Estimates for ideal, clean interfaces

Task: estimate the surrogate r2SCAN+rVV10 result for a film of bcc W (110) on K2PdCl4 (001) (remark: this method failed a lab check: work of separation).
Answer: work of separation per unit area 0.2 J m⁻²

Task: estimate the surrogate r2SCAN+rVV10 result for a film of Ho (10-10) on Zn2PN3 (100) (remark: this method failed a lab check: work of separation).
Answer: work of separation per unit area 2.5 J m⁻²

Task: estimate the surrogate r2SCAN+rVV10 result for Sr (111) bonded to LaAlO3 (10−10) (rhombohedral perovskite structure) (remark: this method failed a lab check: a work of adhesion's change between two substrates).
Answer: interface separation energy 0.9 J m⁻²

Q: What does surrogate r2SCAN+rVV10 give for a film of CuAl2 (110) on fcc Co (100)?
A: The work of separation per unit area is 4 J m⁻².

Task: estimate the surrogate r2SCAN+rVV10 result for I41/amd Zr9S2(001) on I4/mmm Ca2ZnN2(001) (remark: this method failed a lab check: work of separation).
Answer: work of separation per unit area 2 J m⁻²

Task: estimate the surrogate r2SCAN+rVV10 result for a film of Ba2CaWO6 (110) on CsCl (100).
Answer: work of separation per unit area 0.5 J m⁻²

Q: What does surrogate r2SCAN+rVV10 give for a film of Sr3SnO (110) on Ni2In3 (01-11)?
A: The work of separation per unit area is 1.1 J m⁻².

Task: estimate the surrogate r2SCAN+rVV10 result for a film of CrB (010) on SrF2 (111) (remark: this method failed a lab check: work of separation).
Answer: work of separation per unit area 0.7 J m⁻²